formula, theory, remark, static relative permittivity ε_r
melt-quenched amorphous Ti33Sb18Se49, ML-r2SCAN meta-GGA, a learned potential made the glass, 25.3